According to ML-DFT-r2SCAN, KPbF3 in R3c has an effective mass of a hole (m*h) of 1.4 m0.
According to ML-r2SCAN+rVV10 with HSE06 band edges, antisite Cs on the Cu sublattice (CsCu) in monoclinic cesium copper hafnium sulfide CsCuHfS3 in P2_1/m, No. 11 (under the most favorable growth conditions for the defect) (remark: further charges may be stable) has a formation energy for EF in the middle of the band gap of 3.9 eV.